Surrogate-model predictions

monoclinic HfO$_{2}$, O$_{Hf}$–Be$_{Hf}$ center by ML-HSE06 => binding energy for Be$_{Hf}^{2-}$ + O$_{Hf}^{3-}$ ⇌ (Be$_{Hf}$-O$_{Hf}$)$^{5-}$ (energy released on pairing) -0.35 eV
wurtzite AlN (space group P6$_{3}$mc), Li$_{i}$–Cd$_{Al}$ center by ML-predicted HSE06 => binding energy for neutral defects (energy released on pairing) 5.51 eV
monoclinic ZrO$_{2}$, Cd$_{Zr}$–Ba$_{Zr}$ center by ML-estimated HSE06 => binding energy for Fermi energy at the conduction band edge (energy released on pairing) -0.4 eV
BN (space group F-43m), O on N's site next to interstitial Li by surrogate HSE06 => binding energy for O$_{N}^{0}$ + Li$_{i}^{1+}$ ⇌ (O$_{N}$-Li$_{i}$)$^{1+}$ (energy released on pairing) 0.66 eV
wurtzite ZnO (space group P63mc), Re on Zn's site next to interstitial Cr by ML-estimated HSE06 => binding energy for Fermi energy at mid-gap (energy released on pairing) -0.63 eV
wurtzite GaN, Y$_{Ga}$–S$_{N}$ center by estimated HSE06 => binding energy for Fermi energy at the conduction band edge (energy released on pairing) -0.15 eV
beta-Si$_{3}$N$_{4}$, O$_{i}$–Ga$_{Si}$ center by surrogate HSE06 => binding energy for Ga$_{Si}^{0}$ + O$_{i}^{0}$ ⇌ (Ga$_{Si}$-O$_{i}$)$^{0}$ (energy released on pairing) 0.49 eV
rutile GeO2 (space group P42/mnm), As on Ge's site next to Cu on Ge's site by surrogate HSE06 => binding energy for Fermi energy at mid-gap (energy released on pairing) 1.14 eV